1. RbNbMoO6 in P3: ML-DFT (r2SCAN) low-frequency dielectric constant 13
2. Sr2PtO3F2 in #129: ML-DFT (r2SCAN) low-frequency dielectric constant 13